Machine-learning estimates, not calculations

| Formula | Functional | Remark | Work of separation per unit area [J m⁻²] |
|---|---|---|---|
| monoclinic Ga2O3 (100) with a cubic Ca (110) overlayer | ML-predicted r2SCAN+rVV10 | this method failed a lab check: work of separation | 1.33 |